Approximate values from a learned model for known or invented materials:

We ran ML-r2SCAN+rVV10 with HSE06 band edges on N incorporated on the P sublattice in In4AsP3 (#215) (at the defect's most favorable μ limit) (remark: further charges may be stable) and found that its formation energy for EF in the middle of the band gap is 1.57 eV.

We ran ML-r2SCAN with HSE06 band edges on H in an interstitial position in calcium aluminum oxide (CaAl2O4) (#14) (at the defect's most favorable μ limit) (remark: further charges may be stable) and found that its formation energy for EF in the middle of the band gap is 0.95 eV.

We ran ML-r2SCAN with HSE06 band edges on Cl incorporated on the O sublattice in Al2SiO5 (#136) (at the defect's most favorable μ limit) (remark: further charges may be stable) and found that its formation energy for EF in the middle of the band gap is 2.09 eV.

When Dy incorporated on the Ca sublattice in barium calcium sulfide (Ba2CaS3) (#71) (at the defect's most favorable μ limit) is calculated with ML-r2SCAN with HSE06 band edges (remark: further charges may be stable), the formation energy for EF in the middle of the band gap is -1.29 eV.

When F incorporated on the S sublattice in cesium vanadium sulfide (Cs3VS4) (#62) is calculated with an ML model of the study of a defect (r2SCAN, against HSE06's band edges, with one trapped carrier's self-interaction removed) (remark: further charges may be stable), the defect formation energy at mid-gap under the most favorable growth conditions is 0.50 eV.

When a Ba-on-Al antisite defect in barium aluminum oxide (BaAl12O19) (#186) (at the defect's most favorable μ limit) is calculated with ML-r2SCAN with HSE06 band edges (remark: further charges may be stable), the formation energy for EF in the middle of the band gap is 4.88 eV.

We ran an ML model of the study of a defect (r2SCAN, against HSE06's band edges) on Pr incorporated on the Tb sublattice in sodium lithium terbium oxide (NaLiTb2O4) (#157) (remark: further charges may be stable) and found that its defect formation energy at mid-gap under the most favorable growth conditions is 0.20 eV.

We ran ML-r2SCAN with HSE06 band edges on Zr incorporated on the Nb sublattice in strontium dysprosium niobium oxide (Sr2DyNbO6) (#14) (at the defect's most favorable μ limit) (remark: further charges may be stable) and found that its formation energy for EF in the middle of the band gap is -0.47 eV.

We ran an ML model of the study of a defect (r2SCAN, against HSE06's band edges) on Ga in an interstitial position in scheelite-type VErO4 (remark: further charges may be stable) and found that its defect formation energy at mid-gap under the most favorable growth conditions is 0.95 eV.

We ran ML-r2SCAN with HSE06 band edges on As incorporated on the Si sublattice in SnMg2SiP4 (#82) (at the defect's most favorable μ limit) (remark: further charges may be stable) and found that its formation energy for EF in the middle of the band gap is 1.28 eV.

When a H interstitial in C24H40O2 (#2) (at the defect's most favorable μ limit) is calculated with ML-r2SCAN with HSE06 band edges (remark: further charges may be stable), the formation energy for EF in the middle of the band gap is 1.50 eV.

We ran ML-r2SCAN+rVV10 with HSE06 band edges on a Te-on-Sn antisite defect in SnTeS4 (#13) (at the defect's most favorable μ limit) (remark: further charges may be stable) and found that its formation energy for EF in the middle of the band gap is 0.10 eV.

We ran ML-r2SCAN+rVV10 with HSE06 band edges on B in an interstitial position in potassium rubidium zirconium arsenide (K4Rb2Zr3As6) (#5) (at the defect's most favorable μ limit) (remark: further charges may be stable) and found that its formation energy for EF in the middle of the band gap is 2.49 eV.

When Cu on Sc's site in ScGa3N4 (Cm) (in the growth that favours it most) is calculated with ML-r2SCAN with HSE06 band edges (remark: further charges may be stable), the formation energy for EF in the middle of the band gap is 2.48 eV.

We ran ML-r2SCAN+rVV10 with HSE06 band edges on interstitial Co in Co2AsP3 (P21) (in the growth that favours it most) (remark: further charges may be stable) and found that its formation energy for EF in the middle of the band gap is 3.07 eV.

When an As-site vacancy in InGeAs (#44) (at the defect's most favorable μ limit) is calculated with ML-r2SCAN+rVV10 with HSE06 band edges (remark: further charges may be stable), the formation energy for EF in the middle of the band gap is 1.85 eV.

When Rh incorporated on the Ti sublattice in barium titanium oxide (BaTi6O13) (#2) is calculated with an ML model of the study of a defect (r2SCAN, against HSE06's band edges) (remark: further charges may be stable), the defect formation energy at mid-gap under the most favorable growth conditions is 0.66 eV.

When F incorporated on the P sublattice in IrSbP (#14) (at the defect's most favorable μ limit) is calculated with ML-r2SCAN with HSE06 band edges (remark: further charges may be stable), the formation energy for EF in the middle of the band gap is 2.08 eV.

We ran an ML model of the study of a defect (r2SCAN, against HSE06's band edges) on Mn on Si's site in SiC (P63mc) (remark: further charges may be stable) and found that its defect formation energy at mid-gap under the most favorable growth conditions is 2.44 eV.

When Ge on Te's site in ScSbTe3 (Pnma) (in the growth that favours it most) is calculated with ML-r2SCAN+rVV10 with HSE06 band edges (remark: further charges may be stable), the formation energy for EF in the middle of the band gap is 1.44 eV.

When H in an interstitial position in rubidium tungsten oxide (Rb2WO4) (#12) (at the defect's most favorable μ limit) is calculated with ML-r2SCAN with HSE06 band edges (remark: further charges may be stable), the formation energy for EF in the middle of the band gap is 1.15 eV.

We ran ML-r2SCAN with HSE06 band edges on a Sr-on-In antisite defect in strontium indium gold oxide (SrIn5AuO10) (#62) (at the defect's most favorable μ limit) (remark: further charges may be stable) and found that its formation energy for EF in the middle of the band gap is 1.58 eV.

We ran ML-r2SCAN with HSE06 band edges on a Mg-on-W antisite defect in double perovskite WMgSr2O6 (#87) (at the defect's most favorable μ limit) (remark: further charges may be stable) and found that its formation energy for EF in the middle of the band gap is 3.35 eV.

We ran ML-r2SCAN with HSE06 band edges on a Sb substitutional in Ge (#194) (at the defect's most favorable μ limit) (remark: further charges may be stable) and found that its formation energy for EF in the middle of the band gap is 0.76 eV.